Machine-learning estimates, not calculations

We ran surrogate DFT-HSE06 on the Nb$_\text{Hf}$–P$_\text{O}$ complex in orthorhombic HfO$_{2}$ (hafnia) (Pca2$_{1}$, no. 29) (remark: shallow levels aren't counted) and found that its (4+/2+) thermodynamic transition level above the valence band edge is 2.22 eV.
We ran ML-DFT-HSE06 on the N$_\text{O}$–Co$_\text{i}$ complex in corundum (aluminum oxide) (remark: shallow levels aren't counted) and found that its (0/-) thermodynamic transition level above the valence band edge is 7.3 eV.